* Zn$_{2}$Ga$_{2}$Mo$_{4}$W in Ccce, no. 68: ML-DFT-r2SCAN electron-phonon resistivity at 300 K 36.5 μΩ cm
* Co$_{7}$Ge$_{2}$Mo$_{3}$Pb$_{18}$ in P-1, no. 2: ML-DFT-r2SCAN estimated band-gap energy 0.00 eV
* K9Sc9Sn3S25 in Cmc21: ML-DFT-r2SCAN static dielectric constant κ 13.0
* In$_{0.4375}$Ga$_{0.5625}$As/In$_{0.5}$Al$_{0.5}$As$_{0.875}$P$_{0.125}$ heterojunction (substrate: In$_{0.875}$Al$_{0.125}$As(001)): ML-HSE06 + SOC (remark: this method failed a lab check) conduction band offset (In$_{0.5}$Al$_{0.5}$As$_{0.875}$P$_{0.125}$ relative to In$_{0.4375}$Ga$_{0.5625}$As) 0.58 eV
* melt-quenched amorphous tin-aluminum-silicon-tellurium-selenium (16 at.% Sn, 12 at.% Al, 9 at.% Si, 31 at.% Te and 32 at.% Se): ML-DFT-HSE06 (remark: a learned potential made the glass) estimated band gap excluding tail states 1.86 eV
* Bi$_{5}$Zn$_{3}$ in Im-3m, no. 229: ML-DFT-r2SCAN shear modulus μ 10.2 GPa
* La3GaN in P63/mmc, (10-11) surface: ML-DFT-r2SCAN work function 2.74 eV
* HfCuAl2 in P4/mmm, (211) surface: ML-DFT-r2SCAN oxygen adsorption energy calculated with the r²SCAN functional -2.61 eV